Estimates, from a fitted model

Columns: ML-estimated band-gap energy [eV]; ML-estimated thermal conductivity [W m⁻¹ K⁻¹]; ML-estimated enthalpy of formation ΔH_f [eV/atom]; ML-estimated melting point [K]
Pb3As2Se8: 1.16 0.57 -0.28 842
GeO₁.₂S₀.₈: 4.16 7.7 -1.32 1127
K₄Ba(GeSe₃)₂: 2.49 0.70 -1.26 1076
CaTaPO₂: 1.28 3.58 -2.50 2031
Cu2ZnSnS2.69Se1.31: 1.36 3.03 -0.55 1207
Gd₁.₉Zn₀.₁O₃ [Ia3̄]: 5.53 4.41 -3.71 2387
Rb₂AgBiBr₆: 2.10 0.366 -1.22 782
Ga₀.₀₁In₀.₀₁Se₀.₉₉Zn₀.₉₉: 2.62 9.1 -0.84 1703
MgDy₂Se₄: 2.47 2.29 -1.92 1759
NaLa(IO₃)₄: 4.38 1.02 -1.04 868
Zn₀.₃Hg₂.₇AsSe₄Br: 2.06 0.339 -0.32 784
copper strontium tin selenide (SrCu₂SnSe₄): 1.59 0.86 -0.82 1094
NaCr₂SbO₅: 2.10 3.19 -2.06 1659
Sr₂ErTaO₆: 4.60 2.60 -3.50 2828
Cs(GaS₂)₃: 3.43 1.26 -1.05 1184
Cs₀.₈Rb₀.₂NbSe₂O₇: 3.99 1.21 -1.77 1058
AgBr₂IRb₂: 3.35 0.352 -1.43 730
ordered In₀.₇₅Al₀.₂₅As: 0.95 7.1 -0.37 1267
In₀.₃Ga₀.₇Se: 1.70 3.32 -0.70 1034
CsTlSe₂: 1.67 0.482 -0.77 850
Ga₆Te₁₀Sn: 1.12 1.10 -0.47 996
SrGdAgSe3: 2.14 0.97 -1.70 1514
Fe₄H₆S₄O₁₅: 3.52 2.33 -1.31 768
Sm₁₂TiO₂₀: 4.50 2.20 -3.74 2354
Cu0.192Ag0.128Bi2Se3: 0.67 0.60 -0.31 929
YNdSe₃: 1.62 1.24 -2.15 1811
Hg₀.₇S₀.₉₆In₀.₃P₀.₀₄: 1.96 0.58 -0.38 887
K₂TiAg₂S₄ [P4₂/mcm]: 2.27 0.87 -1.09 1160
InP₀.₉Sb₀.₁: 1.12 14.0 -0.32 1186
CuHg0.96Pb0.04Se2O6: 2.74 1.56 -0.84 839
PI₁.₂Br₁.₈: 2.90 0.84 -0.32 300
CsSnCdAgTe₄: 0.83 0.361 -0.51 920